| Formula | Theory | Remark | Interface separation energy [J/m^2] |
|---|---|---|---|
| CaTiO3 (001) on a Cr3C (010) substrate | ML-r²SCAN+rVV10 | this method failed a lab check | 2.96 |